Estimates, from a fitted model

ML-estimated band gap energy [eV]
Fe₀.₅Co₀.₅Sb₂S₄ 0.8
Re0.94I0.06NdO4 0.8
Bi8Se13Ag2 0.48
NH₄H₂VO₄ 3.7
SnTe₀.₉₈S₀.₀₂ 0.23
ZnCoSeO 1.8
GeNiO₃ 3.8
Cu0.32BiInSe3 0.8